Estimated by a model fitted to DFT

With ML-predicted r2SCAN+rVV10, we obtain for Ir (110) deposited on ZrB2 (10-11) a work of separation of 5.1 J m⁻².
Calculations on VB (010) deposited on Ag2GeS3 (100) with ML-predicted r2SCAN+rVV10 (remark: this method failed a lab check: work of separation) yield a work of separation of 2.6 J m⁻².
Calculations on Cr2AlC (0001) deposited on Zr3O (0001) with ML-predicted r2SCAN+rVV10 yield a work of separation of 4.8 J m⁻².
Calculations on PtGe2 (010) deposited on Cu2CdGeSe4 (001) with ML-predicted r2SCAN+rVV10 (remark: this method failed a lab check: work of separation) yield a work of separation of 0.9 J m⁻².
With ML-predicted r2SCAN+rVV10, we obtain for P63mc GaN(11-20) on Pbcn MgNb2O6(100) a work of separation of 1.5 J m⁻².
Calculations on CoGa (110) deposited on Ag2BaSnS4 (100) with ML-predicted r2SCAN+rVV10 (remark: this method failed a lab check: work of separation) yield a work of separation of 1.2 J m⁻².
With ML-predicted r2SCAN+rVV10, we obtain for Pt2Si3 (10-10) deposited on Sr2Nb2O7 (010) (remark: this method failed a lab check: work of separation) a work of separation of 0.9 J m⁻².
Calculations on Fe3Si (111) deposited on GaAs (111)B with ML-predicted r2SCAN+rVV10 (remark: this method failed a lab check: work of separation) yield a work of separation of 2.6 J m⁻².
With ML-predicted r2SCAN+rVV10, we obtain for P2/c GdTaO4(001) on Pa-3 FeS2(100) a work of separation of 1.7 J m⁻².
Calculations on InSb (110) deposited on HgCdTe2 (112) [zincblende (110)] with ML-predicted r2SCAN+rVV10 yield a work of separation of 0.9 J m⁻².
Calculations on P4/nmm CaHCl(001) on I4mm BaSrTi2O6(110) [perovskite (100)] with ML-predicted r2SCAN+rVV10 yield a work of separation of 0.7 J m⁻².
With ML-predicted r2SCAN+rVV10, we obtain for Fm-3m HfO2(111) on P63/mmc CaIn2P2(0001) a work of separation of 0.9 J m⁻².